Machine-learning estimates, not calculations

ML-r2SCAN+rVV10 run on P6/mmm YSi2(10-10) on Fd-3m PrPt2(110) finished: separation work = 3.19 J/m^2
ML-r2SCAN+rVV10 run on α-Pa(110)/tetragonal dinickel boride (101) interface finished: separation work = 4.52 J/m^2
ML-r2SCAN+rVV10 run on tetragonal TiGa3(001)/tetragonal tin(101) interface finished: separation work = 1.79 J/m^2
ML-r2SCAN+rVV10 run on Pm-3m ScPt(110) on Cmcm ZrSi2(001) finished: separation work = 2.49 J/m^2
ML-r2SCAN+rVV10 run on cubic iron rhodium (111)/Mn5Si3-type Y5Si3(0001) interface finished: separation work = 3.08 J/m^2
ML-r2SCAN+rVV10 run on cubic lanthanum monosulfide (100)/tetragonal yttrium phosphate (110) interface (remark: this method failed a lab check: work of separation) finished: separation work = 0.82 J/m^2
ML-r2SCAN+rVV10 run on P4/mmm NbIr(100) on I4/mmm Y2BiO2(101) finished: separation work = 2.26 J/m^2
ML-r2SCAN+rVV10 run on CaCu5-type ThIr5(0001)/monoclinic manganese phosphorus trisulfide (001) interface (remark: this method failed a lab check: work of separation) finished: separation work = 1.78 J/m^2